Machine-learning estimates, not calculations

{"compound": "tetragonal Ti4O5(101)/hexagonal NbB2(10-11)", "method": "ML-predicted r2SCAN+rVV10", "work of separation per unit area [J m⁻²]": 2.94}
{"compound": "antiperovskite Ti3InN(100)/hexagonal WN(10-10)", "method": "ML-predicted r2SCAN+rVV10", "work of separation per unit area [J m⁻²]": 4.5}
{"compound": "Fm-3m AcH2(110) on Im-3m Ir3Ge7(110)", "method": "ML-predicted r2SCAN+rVV10", "work of separation per unit area [J m⁻²]": 2.03}
{"compound": "cubic ScAl3(100)/δ-UO3(100)", "method": "ML-predicted r2SCAN+rVV10", "remark": "this method failed a lab check: work of separation", "work of separation per unit area [J m⁻²]": 2.85}
{"compound": "Im-3m V(100) on I-42d CdSnAs2(100)", "method": "ML-predicted r2SCAN+rVV10", "remark": "this method failed a lab check: work of separation", "work of separation per unit area [J m⁻²]": 2.7}
{"compound": "tetragonal Pd4S(001)/rhombohedral CdCN2(01-12)", "method": "ML-predicted r2SCAN+rVV10", "remark": "this method failed a lab check: work of separation", "work of separation per unit area [J m⁻²]": 1.35}
{"compound": "orthorhombic HfSi(210)/tetragonal Cu2ZnGeS4(001)", "method": "ML-predicted r2SCAN+rVV10", "remark": "this method failed a lab check: work of separation", "work of separation per unit area [J m⁻²]": 1.47}
{"compound": "tetragonal Mo5Si3(101)/monoclinic InTaO4(010)", "method": "ML-predicted r2SCAN+rVV10", "remark": "this method failed a lab check: work of separation", "work of separation per unit area [J m⁻²]": 2.29}
{"compound": "cubic LaRh2(110)/monoclinic Pb2O3(100)", "method": "ML-predicted r2SCAN+rVV10", "remark": "this method failed a lab check: work of separation", "work of separation per unit area [J m⁻²]": 2.42}
{"compound": "tetragonal RuIn3(101)/rhombohedral BaTiO3(11-20)", "method": "ML-predicted r2SCAN+rVV10", "work of separation per unit area [J m⁻²]": 0.91}
{"compound": "rhombohedral Bi(0001)/fluorite-type NiSi2(111)", "method": "ML-predicted r2SCAN+rVV10", "work of separation per unit area [J m⁻²]": 0.61}
{"compound": "P63/mcm Nb5N6(10-12) on Pnma SrHfO3(001)", "method": "ML-predicted r2SCAN+rVV10", "remark": "this method failed a lab check: work of separation", "work of separation per unit area [J m⁻²]": 1.8}
{"compound": "I-4 Ni3P(110) on Fm-3m Li3Sb(100)", "method": "ML-predicted r2SCAN+rVV10", "remark": "this method failed a lab check: work of separation", "work of separation per unit area [J m⁻²]": 1.49}
{"compound": "cubic SrPd2(111)/rhombohedral RhF3(01-12)", "method": "ML-predicted r2SCAN+rVV10", "remark": "this method failed a lab check: work of separation", "work of separation per unit area [J m⁻²]": 2.66}
{"compound": "tetragonal Y2BiO2(001)/tetragonal Ba4Sb2O(001)", "method": "ML-predicted r2SCAN+rVV10", "remark": "this method failed a lab check: work of separation", "work of separation per unit area [J m⁻²]": 0.94}
{"compound": "cubic Ta3Al2C(100)/cubic NaF(100)", "method": "ML-predicted r2SCAN+rVV10", "remark": "this method failed a lab check: work of separation", "work of separation per unit area [J m⁻²]": 0.98}
{"compound": "trigonal V6C5(0001)/trigonal MgBr2(0001)", "method": "ML-predicted r2SCAN+rVV10", "remark": "this method failed a lab check: work of separation", "work of separation per unit area [J m⁻²]": 0.2}
{"compound": "scheelite-type BaWO4(001)–Ir(001) interface", "method": "ML-predicted r2SCAN+rVV10", "remark": "this method failed a lab check: a work of adhesion's change between two substrates", "interface separation energy [J m⁻²]": 1.07}
{"compound": "L10 NbIr(110)/trigonal Er2O2Se(0001)", "method": "ML-predicted r2SCAN+rVV10", "remark": "this method failed a lab check: work of separation", "work of separation per unit area [J m⁻²]": 2.11}
{"compound": "orthorhombic Bi2GeO5(100)/cubic PbTe(110)", "method": "ML-predicted r2SCAN+rVV10", "work of separation per unit area [J m⁻²]": 0.48}
{"compound": "cubic ZnGa2O4(100)/rock-salt NiO(100)", "method": "ML-predicted r2SCAN+rVV10", "work of separation per unit area [J m⁻²]": 1.39}
{"compound": "Fd-3m MgRh2O4(100) on I-42m Cu2HgSiTe4(001)", "method": "ML-predicted r2SCAN+rVV10", "work of separation per unit area [J m⁻²]": 1.5}
{"compound": "Fm-3m Cs2GeF6(111) on Pnnm PtO2(100)", "method": "ML-predicted r2SCAN+rVV10", "work of separation per unit area [J m⁻²]": 0.27}
{"compound": "tetragonal WB(001)/bcc Na(100)", "method": "ML-predicted r2SCAN+rVV10", "work of separation per unit area [J m⁻²]": 1.38}
{"compound": "cubic YP(100)/hexagonal Cr2AlC(0001)", "method": "ML-predicted r2SCAN+rVV10", "work of separation per unit area [J m⁻²]": 2.85}
{"compound": "orthorhombic Ca2SnO4(010)/trigonal MgBr2(0001)", "method": "ML-predicted r2SCAN+rVV10", "work of separation per unit area [J m⁻²]": 0.32}
{"compound": "P63/mcm Zr5Al3C(10-10) on P42/mnm SnO2(100)", "method": "ML-predicted r2SCAN+rVV10", "remark": "this method failed a lab check: work of separation", "work of separation per unit area [J m⁻²]": 4.31}
{"compound": "P4/mcc NbTe4(111) on Fm-3m Be2C(111)", "method": "ML-predicted r2SCAN+rVV10", "remark": "this method failed a lab check: work of separation", "work of separation per unit area [J m⁻²]": 0.51}
{"compound": "tetragonal BaSe3(100)/rhombohedral Bi2Se3(0001)", "method": "ML-predicted r2SCAN+rVV10", "work of separation per unit area [J m⁻²]": 0.3}
{"compound": "A15 Nb3Au(100)/cubic TaC(100)", "method": "ML-predicted r2SCAN+rVV10", "work of separation per unit area [J m⁻²]": 3.01}
{"compound": "Sr(001) on MgF2(100) (rutile structure)", "method": "ML-predicted r2SCAN+rVV10", "remark": "this method failed a lab check: a work of adhesion's change between two substrates", "interface separation energy [J m⁻²]": 0.41}
{"compound": "tetragonal Hf3Ge2(110)/cubic BeSe(110)", "method": "ML-predicted r2SCAN+rVV10", "remark": "this method failed a lab check: work of separation", "work of separation per unit area [J m⁻²]": 1.93}